compound, method, remark, electron barrier [eV]
amorphous Be0.7Zr0.3O1.3 on SiGe3, ML-r²SCAN with hybrid band edges, a learned potential made the glass; this method failed a lab check, 2.65
a-SrMnO3 deposited on 4H-SiC, ML-r²SCAN with hybrid band edges, a learned potential made the glass; this method failed a lab check, -0.21